Estimated by a model fitted to DFT

* bixbyite In2O3, Ca_In-N_O complex: ML-estimated HSE06 (remark: shallow levels aren't counted) +1/-1 level, VBM-referenced 2.24 eV
* θ-Al2O3, C_O substitutional defect paired with the Co_i defect at nearest-neighbour distance: ML-HSE06 (remark: shallow levels aren't counted) transition level for +6/+5 relative to the VBM 0.46 eV
* C (Fd-3m), interstitial Ni next to interstitial O: ML-estimated HSE06 (remark: shallow levels aren't counted) transition level for -1/-2 relative to the VBM 4.68 eV
* Hf0.5Zr0.5O2 in hafnia's polar orthorhombic form, with Hf and Zr in alternate (001) planes, Zn replacing a Zr atom next to a Zr vacancy: ML-estimated HSE06 (remark: shallow levels aren't counted) transition level above valence band (-2/-3) 1.96 eV
* orthorhombic Si2N2O, substitutional N on the Si sublattice paired with substitutional Ti on the Si sublattice: surrogate HSE06 (remark: shallow levels aren't counted) +1/0 charge-state transition energy above the VBM 2.15 eV
* zinc-blende SiC, S_C-S_C complex: ML-predicted HSE06 (remark: shallow levels aren't counted) ε(+3/+2) above the valence band maximum 1.8 eV
* cubic BAs, substitutional Nb on the B sublattice paired with a Zn atom occupying a B site: estimated HSE06 (remark: shallow levels aren't counted) +1/0 thermodynamic level (from VBM) 0.9 eV
* monoclinic ZrO2, As_O-P_Zr complex: ML-predicted HSE06 (remark: shallow levels aren't counted) transition level for +6/+4 relative to the VBM 1.58 eV